Machine-learning estimates, not calculations

compound, method, remark, work of separation [J m⁻²]
P63/mmc Ti3SiC2(10-12) on F-43m CdSe(100), ML-r2SCAN+rVV10, this method failed a lab check: work of separation, 1.24
Cu(111) [Fm3̄m]/CdZnTe₂(112) [P4̄m2] [zincblende (110)], ML-r2SCAN+rVV10, this method failed a lab check: work of separation, 1.2
IrO₂(110) [P4₂/mnm]/TmTl(111) [Pm3̄m], ML-r2SCAN+rVV10, -, 4.23
R-3m Sb(0001) on Cmce Ga(100), ML-r2SCAN+rVV10, -, 0.66
P63/mmc Ti3SiC2(0001) on P-3c1 Mg4Ta2O9(0001), ML-r2SCAN+rVV10, this method failed a lab check: work of separation, 2.65
HfTe₂(0001) [P3̄m1]/InSe(0001) [P6̄m2], ML-r2SCAN+rVV10, this method failed a lab check: work of separation, 0.27
ThRh₃(100) [Pm3̄m]/ZrTe(101̄0) [P6̄m2], ML-r2SCAN+rVV10, -, 2.45
LaZn(100) [Pm3̄m]/Ag₃Sn(001) [Pmmn], ML-r2SCAN+rVV10, -, 2.06
TiAl(110) [P4/mmm]/Sr₂NI(0001) [R3̄m], ML-r2SCAN+rVV10, this method failed a lab check: work of separation, 0.34
Se(101̄0) [P3₁21]/MgV₂O₆(001) [C2/m], ML-r2SCAN+rVV10, -, 0.26
Fm-3m HfC(100) on R-3c IrF3(10-11), ML-r2SCAN+rVV10, this method failed a lab check: work of separation, 2.67
TbZn(110) [Pm3̄m]/Ag₄SiO₄(111) [P4₂/n], ML-r2SCAN+rVV10, this method failed a lab check: work of separation, 3.25